Estimates, from a fitted model

ML-estimated thermal conductivity k [W/(cm K)]
BeAl1.99Cr0.01O4 [Pnma]: 0.303
CrSiAg6O8: 0.0111
BaSiAg5Bi3Te10: 0.00331
SrZnGe: 0.0279
Sm3Fe5Se12 [Ia-3d]: 0.0182
Ho2Zr2O7: 0.0192
Rb2TeBr3.7Cl2.3 [Fm-3m]: 0.00471
Cs2CuSiO4: 0.0179
NaMgScO3: 0.061
ZnSnP1.25As0.75: 0.0335
Si2.1Ni0.9N3.71O0.22 [Fd-3m]: 0.181
Nb0.9Ti0.1RuSb: 0.080
KLuSe2O8: 0.0232
HgAs4: 0.0129
Li4Be3As3BrO12: 0.0408
Ba2InBi0.95Sb0.05Se5: 0.0053